Estimates, from a fitted model

Columns: ML-estimated band gap [eV]; ML-estimated melting point [kelvin]; ML-estimated bulk modulus K [GPa]
Hg3Te2ClBr = 2.4 700 23
Cs4CdInSbCl12 = 3.4 800 17
Li2Te2O7 (P-1, no. 2) = 3.8 1100 90
Se0.02Te0.98Pb0.98S0.02 = 0.31 1200 41
YSb2S4Cl (C2/m, no. 12) = 1.7 1000 37
Na4Sr2Ge2WS10 = 2.5 1100 33
SrLi2SnSe4 = 2.2 1200 32
Rb2NaInCl6 = 4.6 910 21
CeCd3As3 (P6_3/mmc, no. 194) = 0.40 1300 57
BaHg2N2 = 1.0 1100 56
BaLaSi4N7 = 4.6 2200 170
CsVAg3BiS6 = 1.3 1000 34
In2Si0.2Ge0.8Te (I-42d, no. 122) = 0.54 790 47
Sr2HoTaO6 = 4.6 2900 150
Li2Zn(GeS3)2 = 3.3 1000 36
Cs3P0.3Bi1.7Cl9 = 3.1 890 14